At the ML-r2SCAN+rVV10 with HSE06 band edges level, copper-site phosphorus in CuBiO2 [P2_1/m] (remark: further charges may be stable) shows a transition level above valence band (+1/0) of 1.58 eV. At the ML-r²SCAN level, Si3Ga [Pm-3n] (remark: without LO-TO splitting) shows a highest zone-center phonon frequency of 434 cm⁻¹. At the ML-HSE06 level, amorphous Sb52Ti42Y6 oxynitride with 24% N (remark: a learned potential made the glass) shows a predicted gap with tail states of 2.82 eV. At the ML-r²SCAN level, Ga4PdNi3Y2 [P-4m2] shows a plasma frequency of 4.67 eV.